Si0.62Al0.23Na0.15O1.66 glass
functional: ML-r2SCAN+rVV10
remark: a learned potential made the glass
formation energy: -2.97 eV/atom

amorphous B78W8Fe14
functional: ML-r²SCAN
remark: a learned potential made the glass
formation energy: 0.04 eV/atom